ML-r²SCAN predicts that the (101) face of Ca₂Ni₁₀Ge₃RuRh₃ (I4̄2m) has a work function Φ of 3.8 eV.
ML-GGA-PBEsol gives the (011) face of Ho₂Mg (Cmcm) a work function Φ of 3.3 eV.
ML-r²SCAN gives the (001) face of MoTc₄Si₃ (C2/m) a work function Φ of 4.4 eV.
ML-GGA-PBEsol predicts that the (221) surface of V4N (Cmce) has a work function Φ of 4.3 eV.
ML-r²SCAN predicts that the (101̄) face of ScRe₂O₆ (P2₁/c) has a work function Φ of 5.1 eV.
ML-GGA-PBEsol gives the (010) face of La₂Rh₂Ga (Cmce) a work function Φ of 2.5 eV.
ML-r²SCAN gives the (210) surface of NbMnRuAl (F-43m) a work function Φ of 4.0 eV.
ML-RPBE predicts that the (101) face of Pt₂SbS₄ (I4₁/a) has a work function Φ of 5.0 eV.
ML-r²SCAN gives the (101̄0) face of Ti₄MnMoIr₂Rh₅ (P3̄m1) a work function Φ of 4.1 eV.
ML-r2SCAN+rVV10 predicts that the (301̄) face of Ce₅S₂ (C2/c) has a work function Φ of 2.9 eV.
ML-r²SCAN gives the (010) surface of Hf4AlSi4 (C2/m) a work function Φ of 4.3 eV.
ML-r²SCAN predicts that the (001) surface of YPt8Sb2 (C2/m) has a work function Φ of 4.8 eV.
ML-r2SCAN+rVV10 predicts that the (010) face of BaPd₂Mo (Pnma) has a work function Φ of 3.0 eV.
ML-r²SCAN predicts that the (101̄0) face of Y₆Sb₁₄Ru₃Rh (P6̄2m) has a work function Φ of 4.2 eV.
ML-r²SCAN predicts that the (110) face of Fe₄Ir₃ (C2/m) has a work function Φ of 4.4 eV.
ML-r2SCAN+rVV10 predicts that the (100) face of LaMgSb₂ (F4̄3m) has a work function Φ of 4.2 eV.
ML-r²SCAN predicts that the (110) surface of Ca3Al4Ag3Pd6W (P4mm) has a work function Φ of 3.8 eV.
ML-r²SCAN gives the (101) face of AgAl (Pnma) a work function Φ of 4.3 eV.
ML-r²SCAN predicts that the (010) face of AlRu₂B (Pnma) has a work function Φ of 4.5 eV.
ML-r²SCAN predicts that the (110) face of TaSiSnSe₄ (F4̄3m) has a work function Φ of 4.6 eV.
ML-r²SCAN predicts that the (111̄) face of CuZn₄Ru (P1̄) has a work function Φ of 4.4 eV.
ML-r²SCAN predicts that the (101̄2) face of Mg₃Pd (P6₃/mmc) has a work function Φ of 3.6 eV.
ML-r²SCAN predicts that the (110) surface of Hf4IrSi4 (C2/m) has a work function Φ of 4.0 eV.
ML-r²SCAN gives the (150) face of MgAg₄Mn₂ (Cmmm) a work function Φ of 4.0 eV.